Estimates for ideal, clean interfaces

Within surrogate r2SCAN+rVV10, Im-3m Nb(110) on Fd-3m CoCr2O4(100) (remark: this method failed a lab check: work of separation) is found to have a separation work of 3.8 J m-2. Within surrogate r2SCAN+rVV10, Cmc21 WP2(010) on P63/mmc Ti(0001) is found to have a separation work of 4.5 J m-2. Within surrogate r2SCAN+rVV10, the Sn(110) [I4<sub>1</sub>/amd]/CdCN<sub>2</sub>(11-20) [R-3m] interface (remark: this method failed a lab check: work of separation) is found to have a separation work of 0.7 J m-2. Within surrogate r2SCAN+rVV10, the VB(010) [Cmcm]/ScPt<sub>3</sub>(100) [Pm-3m] interface is found to have a separation work of 5 J m-2. the YZn(111) [Pm-3m]/TiW(111) [Fd-3m] [bcc (111)] interface was studied in surrogate r2SCAN+rVV10, where its separation work equals 3.4 J m-2. the Au(111) [Fm-3m]/TmIn<sub>3</sub>(111) [Pm-3m] interface was studied in surrogate r2SCAN+rVV10, where its separation work equals 2.2 J m-2. Fm-3m Pt(100) on Fm-3m InTe(111) was studied in surrogate r2SCAN+rVV10, where its separation work equals 2.9 J m-2. Within surrogate r2SCAN+rVV10, the ZrW<sub>2</sub>(111) [Fd-3m]/SrSb<sub>2</sub>O<sub>6</sub>(11-20) [P-31m] interface (remark: this method failed a lab check: work of separation) is found to have a separation work of 4.5 J m-2. Within surrogate r2SCAN+rVV10, the TaTe<sub>4</sub>(100) [P4/mcc]/Os(0001) [P6<sub>3</sub>/mmc] interface is found to have a separation work of 1.6 J m-2. the RuAl(100) [Pm-3m]/Ru<sub>4</sub>Si<sub>3</sub>(001) [Pnma] interface was studied in surrogate r2SCAN+rVV10, where its separation work equals 4.9 J m-2. the Rh(110) [Fm-3m]/ZrGeTe<sub>4</sub>(010) [Cmc2<sub>1</sub>] interface was studied in surrogate r2SCAN+rVV10 (remark: this method failed a lab check: work of separation), where its separation work equals 1.8 J m-2. Within surrogate r2SCAN+rVV10, P-6m2 WC(10-10) on P63/mmc Mg(0001) is found to have a separation work of 2.7 J m-2.